# Estimates from a network trained on simulations for materials that may not exist

[ML-r²SCAN] Y2Mg2TaZn2As (space group P-42m): largest gap in the phonon spectrum = 12 1/cm